Learned estimates of DFT results for materials that may not exist (not simulated directly).

ML-HSE gives Cd3NiCr8S16 [#36] a high-frequency dielectric constant ε∞ of 7.91.
ML-HSE predicts that MnGa2TeO8 [Cmmm] has a high-frequency dielectric constant ε∞ of 4.90.
ML-r²SCANh gives antimony(III) telluride [#11] a high-frequency dielectric constant ε∞ of 26.8.
ML-r²SCAN gives K2CdGeTe4 [#121] a clamped-ion permittivity ε∞ computed with the r2SCAN functional of 6.95.
ML-PBEsol+U predicts that ZrMnFeF9 [#36] has a high-frequency dielectric constant ε∞ of 2.55.
ML-r²SCAN and r²SCAN+rVV10 gives BaSrBr4 [#166] a high-frequency dielectric constant ε∞ of 3.12.
ML-r²SCAN+rVV10 and HSE06 predicts that Cs2CoSe2 [#72] has a high-frequency dielectric constant ε∞ of 4.11.
ML-r²SCAN predicts that MoTeO2F6 [Pnma] has a high-frequency dielectric constant ε∞ of 2.68.
ML-HSE06, on the structure from r²SCAN+U gives CaRu(CO3)2 [#148] a high-frequency dielectric constant ε∞ of 3.30.
ML-HSE gives AgPdBr4 [#15] a high-frequency dielectric constant ε∞ of 7.73.
ML-r²SCAN predicts that Mg3Sc3Mo3W7N23 [#194] has a clamped-ion permittivity ε∞ computed with the r2SCAN functional of 11.9.
ML-HSE predicts that Sr3B2N4 [Pm-3m] has a high-frequency dielectric constant ε∞ of 3.73.
ML-r²SCAN and HSE06 gives AcWO4Cl [#2] a high-frequency dielectric constant ε∞ of 3.20.
ML-r²SCAN and HSE06 predicts that CsAgF6 [#148] has a high-frequency dielectric constant ε∞ of 2.61.
ML-r²SCAN gives Li2ZnTiO4 [#31] a high-frequency dielectric constant ε∞ of 3.43.
ML-HSE06, on the structure from r²SCAN+rVV10 predicts that K3BiCl6 [P21/c] has an electronic contribution to the relative permittivity at the HSE06 level of 2.78.